Surrogate-model predictions for possibly hypothetical materials.

When the RuIn3 (101) [P42/mnm]/ScAlN2 (110) [Pmc21] [wurtzite (10-10)] interface is calculated with ML-r2SCAN+rVV10 with HSE06 band edges, the valence offset (film less substrate) is 2.1 eV.

We ran ML-r2SCAN+rVV10 on amorphous W at 2.957 g/cm³ (remark: a learned potential made the glass) and found that its formation energy is 0.5 eV/atom.

When the CdSe (11-20) [P63mc]/Ar (100) [Fm-3m] interface is calculated with ML-r2SCAN+rVV10 with HSE06 band edges, the valence offset (film less substrate) is 4.9 eV.

When an O_S center in Cd4Po3S in Pmn21, No. 31 (at the chemical potential limit most favorable to the defect) is calculated with ML-r2SCAN+rVV10 with HSE06 band edges (remark: further charges may be stable), the formation energy with Fermi level in mid gap is 1.0 eV.